Neural-network predictions for known or invented materials:

compound & space group & case & theory & remark & result \\
\hline
tetragonal Hf2Pd2AlSb & I-42d & Si at the Sb position (Si_Sb) & ML-r²SCAN with HSE06 band edges & further charges may be stable & acceptor ionization energy (0/-1) 0.01 eV \\
rhombohedral Mg4Cd4P4Cl3F(0001) & R-3m & - & ML-r²SCAN+rVV10 & - & surface formation energy 0.20 J/m2 \\